Neural-network predictions.

According to ML-DFT-r2SCAN, a crystalline Ni3Ir/Al2O3 stack (remark: a learned potential made the glass) has an unrelaxed W_sep of 1.4 J/m2.
At the ML-DFT-r2SCAN level, a Ba3Ag/HfO2 stack, with 7 interfacial O atoms per nm² (remark: a learned potential made the glass) shows an unrelaxed W_sep of 2.9 J/m2.
At the ML-DFT-r2SCAN level, AlCa on amorphous HfO2 with 2 O/nm² between them (remark: a learned potential made the glass) shows an unrelaxed W_sep of 2.8 J/m2.
According to ML-DFT-r2SCAN, a largely disordered HfY/HfO2 stack (remark: a learned potential made the glass) has an unrelaxed W_sep of 4.3 J/m2.